Machine-learning estimates (not calculations)

NaTlMgCl6 in No. 5 / ML-r²SCAN+rVV10 shifted to the HSE06 gap / α at 589 nm (direct transitions only): 0.0 per μm
V4Zn2CAs in Cmmm / ML-r²SCAN / g(EF): 0.443 per eV per atom
NaCaF3 in No. 62 / ML-r²SCAN / ionic contribution to the dielectric constant: 6.7
Rb3SrBiO6 in No. 148 / ML-HSE / estimated direct gap Eg^dir: 2.98 eV